Surrogate-model predictions

{"formula": "baddeleyite (ZrO2)", "case": "interstitial Fe beside a C_i interstitial", "xc": "ML-HSE06", "remark": "shallow levels aren't counted", "depth of the +6/+5 level below the CBM [eV]": 3.41}
{"formula": "α-quartz SiO2", "sg": "P3221", "case": "substitutional zinc on the silicon sublattice paired with the silicon vacancy", "xc": "ML-HSE06", "remark": "shallow levels aren't counted", "energy of the +1/0 transition below the conduction band bottom [eV]": 7.03}
{"formula": "4H-SiC", "sg": "P63mc", "case": "complex of a single Ru atom replacing Si and Pd at a site normally held by Si at nearest-neighbour separation", "xc": "estimated HSE06", "remark": "shallow levels aren't counted", "transition level below conduction band (-1/-2) [eV]": 0.63}
{"formula": "β-Si3N4", "case": "complex of a Mg_Si substitution and substitutional Y on the Si sublattice", "xc": "ML-HSE06", "remark": "shallow levels aren't counted", "transition level below conduction band (+1/0) [eV]": 5.42}
{"formula": "molybdenite (MoS2)", "sg": "P63/mmc", "case": "C in place of one S atom paired with Sc at a Mo site", "xc": "ML-predicted HSE06", "remark": "shallow levels aren't counted", "distance of the -1/-2 level below the conduction band [eV]": 0.68}
{"formula": "2H-WS2", "sg": "P63/mmc", "case": "Se-on-S substitution paired with one Mn atom in an interstitial position at nearest-neighbour distance", "xc": "surrogate HSE06", "remark": "shallow levels aren't counted", "distance of the +2/+1 level below the conduction band [eV]": 0.86}
{"formula": "cubic Y2O3", "sg": "Ia-3", "case": "nearest-neighbor pair of zinc on the yttrium site and phosphorus on the yttrium site", "xc": "ML-HSE06", "remark": "shallow levels aren't counted", "energy of the +2/+1 transition below the conduction band bottom [eV]": 4.84}
{"formula": "wurtzite ZnO", "case": "Nb on Zn's site next to Te on O's site", "xc": "ML-estimated HSE06", "remark": "shallow levels aren't counted", "+3/+2 thermodynamic level below the CBM [eV]": 1.04}
{"formula": "β-Ga2O3", "case": "first-neighbour pair formed by In substituting for Ga and Fe at an interstitial site", "xc": "ML-predicted HSE06", "remark": "shallow levels aren't counted", "distance of the +1/0 level below the conduction band [eV]": 0.49}
{"formula": "ceria (CeO2)", "case": "Sc at a Ce site next to Si on the Ce site", "xc": "ML-estimated HSE06", "remark": "shallow levels aren't counted", "CBM-referenced depth of ε(0/-1) [eV]": 2.53}
{"formula": "cubic diamond (C)", "case": "Ag on C's site next to interstitial K", "xc": "ML-HSE06", "remark": "shallow levels aren't counted", "transition level below conduction band (-1/-2) [eV]": 1.68}
{"formula": "HfSiO4", "sg": "I41/amd", "case": "nearest-neighbor pair of Lu on the Si site and Al replacing a Hf atom", "xc": "surrogate HSE06", "remark": "shallow levels aren't counted", "E_C − ε(+2/+1) [eV]": 7.06}
{"formula": "HfZrO4", "sg": "Pc", "case": "N_O-Na_Zr complex, an ordered alloy", "xc": "surrogate HSE06", "remark": "shallow levels aren't counted", "depth of the -1/-2 level below the CBM [eV]": 3.06}
{"formula": "fluorite CaF2", "case": "complex of the In-on-Ca substitution and the Cr interstitial at nearest-neighbour separation", "xc": "ML-predicted HSE06", "remark": "shallow levels aren't counted", "charge transition level (+1/0) below the conduction band minimum [eV]": 1.92}
{"formula": "Si-I", "case": "V_Si vacancy paired with a N_i interstitial", "xc": "ML-predicted HSE06", "remark": "shallow levels aren't counted", "transition level below conduction band (+1/0) [eV]": 0.85}
{"formula": "diamond-cubic Ge", "sg": "Fd-3m", "case": "Bi_Ge-Te_Ge pair", "xc": "ML-predicted HSE06", "remark": "shallow levels aren't counted", "ε(+3/+1) measured down from the conduction band edge [eV]": 0.51}
{"formula": "polar orthorhombic HfO2", "case": "F on O's site next to Nb on Hf's site", "xc": "surrogate HSE06", "remark": "shallow levels aren't counted", "transition level below conduction band (-5/-6) [eV]": 0.02}
{"formula": "tetragonal SrTiO3", "case": "Sn occupying one Sr site and the Te_O substitutional defect side by side", "xc": "ML-estimated HSE06", "remark": "shallow levels aren't counted", "distance of the +4/+2 level below the conduction band [eV]": 1.99}
{"formula": "orthorhombic Si2N2O", "case": "O vacancy beside Cl substituting for N", "xc": "surrogate HSE06", "remark": "shallow levels aren't counted", "distance of the +4/+2 level below the conduction band [eV]": 6.45}
{"formula": "h-BN", "sg": "P63/mmc", "case": "barium substituting for boron paired with substitutional manganese on the boron sublattice", "xc": "surrogate HSE06", "remark": "shallow levels aren't counted", "-1/-2 level below the conduction band minimum [eV]": 1.23}
{"formula": "wurtzite GaN", "sg": "P63mc", "case": "Ga vacancy adjacent to one Li atom in an interstitial position", "xc": "estimated HSE06", "remark": "shallow levels aren't counted", "transition level below conduction band (0/-1) [eV]": 2.15}
{"formula": "zircon-type ZrSiO4", "case": "C replacing an O atom next to Sc replacing a Si atom", "xc": "estimated HSE06", "remark": "shallow levels aren't counted", "distance of the -2/-3 level below the conduction band [eV]": 2}
{"formula": "alpha-quartz GeO2", "case": "complex of the Mn-on-Ge substitution and substitutional Y on the Ge site at nearest-neighbour separation", "xc": "ML-HSE06", "remark": "shallow levels aren't counted", "0/-1 transition level relative to the CBM (downward) [eV]": 2.33}
{"formula": "zinc-blende BAs", "case": "Cu_B-La_B pair", "xc": "ML-HSE06", "remark": "shallow levels aren't counted", "-1/-2 thermodynamic level below the CBM [eV]": 0.56}
{"formula": "alpha-Al2O3", "sg": "R-3c", "case": "extra, interstitial O atom beside interstitial Fe", "xc": "ML-estimated HSE06", "remark": "shallow levels aren't counted", "-1/-2 level below the conduction band minimum [eV]": 2.1}